rhombohedral TiMo$_{2}$Al$_{2}$C$_{2}$ in No. 166, (10-11) facet
functional: ML-r²SCAN
workfunction: 4.0 eV

film of V(110) on GeO$_{2}$(110) (rutile type)
functional: ML-r2SCAN+rVV10 with HSE06 band edges
Φ$_{Bn}$: 0.4 eV